Surrogate-model predictions

At the surrogate HSE06 level, the Ga-on-Al substitution and As substituting for N on neighbouring sites in wurtzite AlN (space group P63mc) (remark: shallow levels aren't counted) shows a +2/+1 charge-state transition energy above the VBM of 0.72 eV.
At the ML-HSE06 level, the Ta_Hf substitutional defect next to W at a site normally held by Hf in monoclinic HfO2 (remark: shallow levels aren't counted) shows a ε(-1/-2) above the valence band maximum of 5.34 eV.
According to ML-estimated HSE06, Ge on Zr's site next to In on Zr's site in monoclinic ZrO2 (space group P21/c) (remark: shallow levels aren't counted) has a ε(-1/-3) above the valence band maximum of 3.89 eV.